Calculated results with some random noise added

1. monoclinic ZrO2, Ga substituting for Zr with Ti occupying one Zr site as its nearest neighbour: approximate HSE06 -1/-2 charge-state transition energy above the VBM 3.7 eV
2. α-Al2O3, nearest-neighbor pair of Ga in place of one Al atom and a C_O substitution: approximate HSE06 transition level above valence band (0/-1) 3.18 eV